1. Mg31ZnO32 (space group P4/mnc): ML-r²SCAN static dielectric constant 10